Values estimated by a neural network for possibly hypothetical materials (not first-principles results):

When In(101) on Li2CO3(001) (zabuyelite structure) is calculated with ML-r2SCAN+rVV10 with HSE06 band edges, the n-type Schottky barrier is 3.33 eV.
We ran ML-r2SCAN+rVV10 with HSE06 band edges on the Ta(110)/Sr-ended SrSnO3(010) interface and found that its n-type Schottky barrier is -0.26 eV.